Predictions of a model fitted to DFT for materials that may not exist:

crystal, space group, method, modulus of elasticity in shear [GPa]
FeTe12Ir2Os4Pt5, "I23, cubic", ML-r2SCAN, 58